ML estimates for materials that may not exist.

crystal, symmetry, system, method, remark, result
ZnCu2, "Pnma, No. 62", "neutral V_Zn, zinc chemical potential at its upper limit", ML-r²SCAN, -, formation enthalpy 1.05 eV
MgCd2Sn3Te6, "Fdd2, No. 43", temperature: 300, ML-r²SCAN, -, "average lattice thermal conductivity κ_L at 300 K without isotope scattering (Boltzmann transport equation, r2SCAN) 0.71 W/m·K"
iridium containing dissolved technetium at 800 kelvin, -, -, ML-r²SCAN, -, grain-boundary segregation free energy ΔG_seg -0.06 eV
ScCa2Fe2O6, "P21, No. 4", -, ML-r²SCAN+U, without LO-TO splitting, ω_max(Γ) 671 1/cm
Mo3Zr9O4, R32, -, ML-r²SCAN+rVV10, -, estimated energy gap 0.00 eV
ordered MgSnAs1.5P0.5, "C2, No. 5", Sb_Sn, ML-r²SCAN with HSE06 band edges, further charges may be stable, E(0/-1) - E_VBM 1.54 eV
amorphous (Al2O3)0.471(SiO2)0.529, -, -, ML-r²SCAN+rVV10, a learned potential made the glass, formation energy per atom -3.09 eV atom⁻¹
PtSi15O32, "C2/m, No. 12", -, ML-r²SCAN, without LO-TO splitting, ω_max(Γ) 997 1/cm
Tm2CuB4O10, "P21/c, No. 14", -, ML-HSE, 4f levels left out, estimated energy gap 3.98 eV
FePt12As6(10-11) surface, "R-3, No. 148", -, ML-r²SCAN, -, electron work function 5.00 eV
amorphous Ge24As5Se71, -, -, an ML model of a learned potential, -, mass density ρ_m 3.92 g/cm^3
Pd5Au3, Cmmm, (010) surface, ML-r²SCAN, -, electron work function 5.29 eV
ScGa2AlO6, "C2/m, No. 12", -, ML-r²SCAN, -, estimated energy gap 4.03 eV
BaRu4As10P2, Pmmm, -, ML-r²SCAN, -, shear modulus μ 88 GPa
Hf4GaGe7, "C2/m, No. 12", -, ML-r²SCAN, -, K_0 122 GPa
single-layer PtTe2/VS2 interface, -, -, ML-r²SCAN+rVV10, -, rigid work of separation 0.34 J/m2
Hf2GeSi, P21/m, "Ge and Si on each other's sites, charge: 0", ML-r²SCAN, -, swap energy ΔE_swap for two nearby atoms 0.11 eV
Sc5In2Pb2, "Cmce, No. 64", -, ML-r²SCAN, -, shear modulus μ 34.5 GPa
I4/mmm Ba2HfS4(001) on R-3 CrI3(0001), -, -, ML-r²SCAN+rVV10, this method failed a lab check, ideal work of separation 0.30 J/m2
P3O6Cl3, R3m, -, ML-r²SCAN+rVV10, -, estimated energy gap 5.92 eV
"junction between AlSb and In0.25Al0.75As0.625Sb0.375, coherently strained to (001)-oriented GaSb", -, -, ML-HSE06 + spin-orbit coupling, this method failed a lab check, CBO (In0.25Al0.75As0.625Sb0.375 relative to AlSb) -0.34 eV
YHfSc4Mn4Si4, "P21/c, No. 14", -, ML-r²SCAN, -, K_0 87 GPa
Cd5Zn2O7, "R-3m, No. 166", -, ML-HSE, -, formation enthalpy -1.10 eV atom⁻¹
cubic CaTe (100) deposited on tetragonal Ba2OTe (001), -, -, ML-r²SCAN+rVV10 with HSE06 band edges, -, VBO (CaTe relative to Ba2OTe) 0.53 eV